Predictions of a model fitted to DFT for possibly hypothetical materials (not first-principles results).

At the ML-r2SCAN+rVV10 level, Ba5PrInSi2Se6S6 [P1] shows a CB1–CB2 separation of 0.23 eV.
At the ML-r2SCAN shifted to the HSE06 gap+SOC level, ordered InSe0.5S0.5 [P3m1] shows a direct contribution to the absorption coefficient at 589 nm of 4.8 per μm.
At the ML-r2SCAN+rVV10 level, In4GeSi2Te [I-42m] (at 300 K) shows a phonon frequency below which 50% of the heat is carried of 34.1 cm^-1.
According to ML-DFT-r2SCAN, La4Si5Ge4Ir2Rh [P-4m2] has a spin polarization at E_F of 3 %.
According to ML-r2SCAN with HSE06 band edges, substitutional Ag on the Li site in LiV2WS6 [P6_322] (in the growth that favours it most) (remark: further charges may be stable) has a defect formation energy at the valence band maximum (q = +1) of 0.02 eV.
According to ML-r2SCAN+rVV10 shifted to the HSE06 gap, C12H10Br4Be2N4 [P-1] has an absorption threshold for vertical transitions at α = 10 μm⁻¹ of 2.97 eV.
According to ML-DFT-r2SCAN, CaScMn4Si4 [P4/mmm] has a mean acoustic wave velocity of 4.28 km/s.
At the ML-DFT-r2SCAN level, Ag2CdSnS4 [Pna2_1] shows a maximum thickness-shear electromechanical coupling coefficient k² of 6.8 %.
At the ML-r2SCAN+D4 level, CePo2Te3 [Cmcm] shows a calculated density of 7.07 g/cm³.
According to ML-DFT-r2SCAN, plutonium disilicide [I4_1/amd] has a longitudinal wave velocity of 4.45 km/s.
According to ML-DFT-r2SCAN, MoTiSi [Fmmm] has an ε_2 at 1.25 eV excluding the intraband (Drude) term of 32.2.
According to ML-DFT-HSE06, Cd2AlPSe2 [P6_3mc] has a predicted direct gap E_g^dir of 2.10 eV.
At the ML-DFT-r2SCAN level, Ca2MgGa6 [C2/m] shows a Debye characteristic temperature of 295 K.
At the ML-r2SCAN+rVV10 level, K2NaBAs2 [Ibam] shows a width of the largest phonon bandgap of 379 cm^-1.
At the ML-DFT-r2SCAN level, Ca4TaFe2C14 [P2/m] shows a phonon contribution to the Helmholtz free energy (T = 50 K) of 98.0 meV per atom.
According to ML-r2SCAN+rVV10, Y6SiAs2Te3 [C2/m] has a CIE L* of 62.3.